Rough figures, taken from calculations and perturbed at random

{"formula": "ferroelectric orthorhombic HfO2", "case": "Sr_Hf-Sr_Hf complex", "xc": "approximate HSE06", "remark": "the host may rearrange around Sr_Hf–Sr_Hf(+2)", "+2/0 charge-state transition energy above the VBM [eV]": 0.5}